# Output of a DFT surrogate for real and hypothetical materials (not first-principles results)

According to ML-DFT-r2SCAN, SrNiSc2P2 [P-3m1, trigonal] has an elastic shear modulus of 49 GPa.
According to ML-DFT-r2SCAN, Sr2W2C5 [C2/m, monoclinic] has a B_0 of 129 GPa.
At the ML-r2SCAN+rVV10 level, V(110) in contact with IrO2(101) (rutile structure) (remark: this method failed a lab check) shows a work of separation W_sep of 5.8 J/m2.
At the ML-r2SCAN with hybrid band edges level, amorphous Nb0.9Zr0.1O2.45 on AlGaAs2 (remark: a learned potential made the glass; this method failed a lab check) shows a CBO (Nb0.9Zr0.1O2.45 relative to AlGaAs2) of -0.2 eV.
According to ML-r2SCAN and r2SCAN+rVV10, ZrO(C2O4) (zirconyl oxalate) [R-3m, rhombohedral] has a low-frequency dielectric constant of 9.
At the ML-DFT-r2SCAN level, a (3 1 2)-oriented surface of double perovskite strontium magnesium molybdate [I4/m, tetragonal] (from the bulk band edges) shows an ionization potential (IP) of 5.6 eV.
At the ML-r2SCAN+rVV10 level, amorphous Nb0.41Ti0.25Zr0.24W0.1O2.305 (remark: a learned potential made the glass) shows a per-atom formation energy of -3.1 eV/atom.
According to ML-HSE06 + SOC, GaAs/InAs0.4375P0.5625 on GaSb(110) (remark: this method failed a lab check) has a VBO (GaAs relative to InAs0.4375P0.5625) of 0.4 eV.
At the ML model of the study of adsorption in HSE06 (starting from r2SCAN's structures) level, the (10-16) surface of ZrS [P-6m2] shows an adsorption energy E_ads of CO calculated with the HSE06 hybrid functional of -2.7 eV.
According to ML-r2SCAN+rVV10 with HSE06 band edges, Au(111) in contact with MgAl2O4(001) (spinel structure) has an n-type barrier height of 4.0 eV.
According to ML-r2SCAN+rVV10, double-layer CrTcH2Se6 (remark: this method failed a lab check) has an ideal work of separation of 0.32 J/m2.
According to ML-DFT-r2SCAN, Al2O3 covered by ReRh, with 4.5 O/nm² at the interface (remark: a learned potential made the glass; this method failed a lab check) has an effective metal work function of 5.3 eV.
According to ML-r2SCAN+rVV10, Y3AlSi5ON10 [P2, monoclinic] has an elastic shear modulus of 101 GPa.
According to ML-r2SCAN with hybrid band edges, Ti0.5Ca0.5O1.09N0.27/1L-MoS2 (remark: a learned potential made the glass; this method failed a lab check) has a CBO (Ti0.5Ca0.5O1.09N0.27 relative to MoS2) of 2.5 eV.
According to ML-DFT-r2SCAN, the Al(Y) alloy at 450 K has a free energy of solute segregation to grain boundaries of -0.9 eV.
According to an ML model of the study of a defect (r2SCAN+rVV10, against HSE06's band edges), interstitial hydrogen in Ag2HgGeTeS3 [Cm, monoclinic] (remark: further charges may be stable) has a defect formation energy at mid-gap under the most favorable growth conditions of 0.9 eV.
At the ML-HSE06 + SOC level, HgCdS (Hg content 62.5%)/InAlAs (In content 62.5%), strained to InP (001) (remark: this method failed a lab check) shows a CBO (In0.625Al0.375As relative to Hg0.625Cd0.375S) of 0.9 eV.
According to ML-r2SCAN+rVV10 with HSE06 band edges, a silver vacancy in AgInOSe [Cc, monoclinic] (growth conditions giving the lowest defect formation energy) (remark: further charges may be stable) has a formation energy (E_F = E_g/2) of 0.7 eV.
At the ML-HSEsol level, Ga15ScTe8Se32 [I-4, tetragonal] shows an estimated band-gap energy of 2.0 eV.
At the ML-DFT-r2SCAN level, a (1 0 0)-oriented surface of MgF2 (magnesium fluoride) [P21/c, monoclinic] (from the bulk band edges) shows an ionization potential (IP) of 10.0 eV.
At the ML-r2SCAN+U level, FePtGaO6 [P-31c, trigonal] shows a low-frequency dielectric constant of 35.
At the ML model of the study of adsorption in HSE06 (starting from r2SCAN's structures) level, a (1 1 0)-oriented surface of Y3Pd2Sn4 [C2/m, monoclinic] shows a DFT-HSE06 adsorption energy of atomic hydrogen of -0.3 eV.
According to ML-DFT-r2SCAN, the Al(Sn) alloy at 500 K has a free energy of solute segregation to grain boundaries of -0.7 eV.
At the ML-DFT-r2SCAN level, Ba2MgGe2O7 [P-421m] (at 300 K) shows a κ_L (isotopically pure) of 2.7 W m⁻¹ K⁻¹.
According to ML-r2SCAN+rVV10, GeTa3O6 [P63/mcm] has an enthalpy of formation of -2.4 eV/atom.
According to ML-r2SCAN+rVV10, a (01-12)-oriented surface of Ge3La2S6 [R-3m, rhombohedral] (from the bulk band edges) has an ionization potential (IP) of 4.8 eV.
According to ML-r2SCAN+rVV10 with HSE06 band edges, 1L-PtTe2 on a NiSi2(111) electrode (remark: this method failed a lab check) has an n-type barrier height of 0.8 eV.
According to ML-r2SCAN with hybrid band edges, Al0.5La0.5O1.29Y0.14/GaN (remark: a learned potential made the glass; this method failed a lab check) has a CBO (Al0.5La0.5O1.29Y0.14 relative to GaN) of 1.8 eV.
At the ML-DFT-r2SCAN level, the (10-11) surface of Y5In3 [P63/mcm] shows a surface energy σ of 1.1 J/m2.
At the ML-DFT-r2SCAN level, U5Tl5Te6H5Se4O40 [P21/c] shows an average lattice thermal conductivity κ_L at 300 K without isotope scattering (Boltzmann transport equation, r2SCAN) of 0.7 W m⁻¹ K⁻¹.
At the ML-DFT-r2SCAN level, Zn11I2O18 [P-3] shows a B_0 of 149 GPa.
According to ML-DFT-r2SCAN, Sc6Ti4Ge3Te5 [C222, orthorhombic] has an estimated band-gap energy of 0.0 eV.